ML estimates for known or invented materials (not calculations)

| formula | space group | functional | remark | predicted band gap [eV] |
|---|---|---|---|---|
| NbPO4 | P2/c | ML-DFT-HSE06 | - | 1.50 |
| Cs8ZnGa7O20H4 | P1, no. 1 | ML-DFT-HSE06 | - | 2.86 |
| CuFeLu2Se5 | C2/m, no. 12 | ML-HSE06 with spin-orbit coupling | - | 0.89 |
| Al(HPO4)(H2PO4)·H2O | P21/c, no. 14 | ML-DFT-HSE06 | - | 7.80 |
| C6H16F2N2O6SU | P-1, no. 2 | ML-DFT-HSE06 | - | 4.38 |
| C8H6ClI | P1, no. 1 | ML-DFT-HSE06 | - | 3.88 |
| Ga2Pd4LaCa2 | P-43n, no. 218 | ML-DFT-HSE06 | - | 0.00 |
| Na2PbO6H6 | R-3, no. 148 | ML-DFT-HSE06 | - | 3.85 |
| Th2Ni2InBi | I-42d | ML-DFT-HSE06 | - | 0.45 |
| Ga7TeSb8 | F-43m, no. 216 | ML-DFT-HSE06 | - | 0.00 |
| BaRuAl2O6 | I4mm, no. 107 | ML-DFT-HSE06 | - | 2.25 |
| Cu2HgO3 | Cc, no. 9 | ML-G0W0 with spin-orbit coupling | - | 0.97 |
| Nd2SiS | P63/mmc, no. 194 | ML-DFT-HSE06 | 4f levels left out | 0.00 |
| ReNbO6 | P21/m, no. 11 | ML-DFT-HSE06 | - | 2.78 |
| Ca2AgIrO6 | P-1 | ML-DFT-HSE06 | - | 1.03 |
| BiPt2P7Ba24 | R3m, no. 160 | ML-HSE06+D3 | - | 0.00 |
| Sr5Sb3Br | I4/mcm, no. 140 | ML-DFT-HSE06 | - | 1.04 |
| BiAlPd2Zr2 | I-42d, no. 122 | ML-DFT-HSE06 | - | 0.71 |
| MoPt15Se16 | Fmm2, no. 42 | ML-DFT-HSE06 | - | 0.74 |
| Co2AsP3 | P21, no. 4 | ML-DFT-HSE06 | - | 0.54 |
| Bi6P2Te3S | C2/m | ML-DFT-HSE06 | - | 0.00 |
| Ba2LiInSn2N5 | R3m | ML-DFT-HSE06 | - | 0.46 |
| BaPaMoO6 | P-31c | ML-DD-r2SCANH with spin-orbit coupling | - | 2.11 |
| Au2BaGeS4 | I222, no. 23 | an ML model of an optimally tuned hybrid with spin-orbit coupling | - | 2.08 |